Neural-network predictions for possibly hypothetical materials.

PbMn2I6 (space group R-3) by ML-r²SCAN+rVV10 → modulus of rigidity (G) 9.1 GPa
amorphous Si0.63Ga0.19Mg0.18O1.6N0.08 by ML-r²SCAN+rVV10 (remark: a learned potential made the glass) → dens. 2.91 g/cm³
Gd(OH)S (space group C2/m) by ML-r²SCAN+U (remark: without LO-TO splitting) → highest optical phonon frequency at Γ 3347 cm-1
amorphous Ta53Al47 oxynitride with 21% N by an ML model of a learned potential → dens. 5.90 g/cm³
amorphous Zr73W14Y13 (at.%) by ML-r²SCAN (remark: a learned potential made the glass; the modulus is about 15% above a fully relaxed glass's) → elastic modulus 63 GPa
cubic CuI (110)/Ta3N5 (110) by ML-r²SCAN+rVV10 with HSE06 band edges → barrier height for holes going from CuI to Ta3N5 1.22 eV
MgMnIrO6 (space group P-31c) by ML-r²SCAN+U → m_e* 3.4 m0
YFeO3(001) slab (space group I4mm) by ML-RPBE → oxygen adsorption energy calculated with the RPBE functional 1.85 eV
BaO2 (110) grown on Fe (110) by ML-r²SCAN+rVV10 (remark: this method failed a lab check) → separation work 2.51 J m⁻²
PtAl2 on an InGaP2 (001) substrate by ML-r²SCAN with HSE06 band edges (remark: this method failed a lab check) → n-type SBH 0.90 eV
Ba9Ta2Nb4Cd3O27(10-1) slab (space group P21/c) by ML-r²SCAN → ionisation energy 4.83 eV
Sr5V3O12F (space group P63/m) by ML-r²SCAN (remark: without LO-TO splitting) → highest optical phonon frequency at Γ 912 cm-1
V2MnTi (space group P4/mmm) by ML-r²SCAN → estimated energy gap 0.00 eV
CuSbO3H (space group P-1) by ML-r²SCAN (remark: without LO-TO splitting) → highest optical phonon frequency at Γ 3487 cm-1
C26H46O4 (space group P-1) by ML-r²SCAN+rVV10 → effective mass of a hole (m*_h) 13.1 m0
amorphous (SiO2)0.773(Ta2O5)0.227 by ML-HSE06 (remark: a learned potential made the glass) → estimated band gap (tail states included) 5.23 eV
FeSe2 (010)/ZnV2O6 (001) by ML-r²SCAN+rVV10 with HSE06 band edges → barrier height for holes going from FeSe2 to ZnV2O6 2.27 eV
Y2Mg2[B2O6(OH)](OH)3 (space group P21) by ML-r²SCAN → modulus of rigidity (G) 63 GPa
Zn2PN3 (100)/hexagonal MoS2 (0001) by ML-r²SCAN+rVV10 with HSE06 band edges → barrier height for holes going from Zn2PN3 to MoS2 -0.01 eV
Au2ZrIn(111) slab (space group Fm-3m) by ML-GGA-PBEsol → specific surface energy 1.12 J m⁻²
PbScS3 (space group R-3) by ML-r²SCAN+rVV10 → m_e* 0.68 m0
R-3m RbNdS2(10-11) on Pnma Ca3SiO(100) by ML-r²SCAN+rVV10 (remark: this method failed a lab check) → separation work 0.74 J m⁻²
Fd-3m PrPt2(100) on P63/mmc WSe2(0001) by ML-r²SCAN+rVV10 (remark: this method failed a lab check) → separation work 1.00 J m⁻²
CuSbS2 (space group Pnma), Cu/Sb site exchange, charge: 0 by ML-r²SCAN+rVV10 → antisite pair formation energy (nearby sites) 1.77 eV